Predictions of a model fitted to DFT for possibly hypothetical materials

According to ML-HSE06, amorphous Ge19As16S65 (remark: a learned potential made the glass) has a predicted band gap excluding tail states of 3.03 eV.

According to ML-r2SCAN, a-(SiO2)0.804(Sc2O3)0.117(TiO2)0.078 (remark: a learned potential made the glass) has a predicted E_g including tail states of 3.62 eV.

According to ML-HSE06, a-Al9Ge42Se49 (at.%) (remark: a learned potential made the glass) has a predicted band gap excluding tail states of 1.94 eV.

According to ML-r2SCAN, a-(SiO2)0.466(Y2O3)0.227(TiO2)0.307 (remark: a learned potential made the glass) has a predicted E_g including tail states of 3.38 eV.